Estimated by a model fitted to DFT

SiC (P63mc), Mg_Si-V_Si pair carrying total charge 0, 4H / ML-HSE06 / hopping barrier for long-range diffusion: 5.69 eV